Surrogate-model predictions

- LaSb(100) (Fm-3m) on top of PdCu3(100) (Pm-3m): estimated r2SCAN+rVV10 interface separation energy 2.07 J m⁻²
- CuAu(101) (P4/mmm) on top of SrGa4O7(100) (C2/c): estimated r2SCAN+rVV10 (remark: this method failed a lab check: work of separation) interface separation energy 1.67 J m⁻²
- Ag(111) (Fm-3m) on top of Ag2BaSnS4(001) (I222): estimated r2SCAN+rVV10 (remark: this method failed a lab check: work of separation) interface separation energy 0.74 J m⁻²
- P63/m LaBr3(11-20) on F-43m InSb(100): estimated r2SCAN+rVV10 interface separation energy 0.29 J m⁻²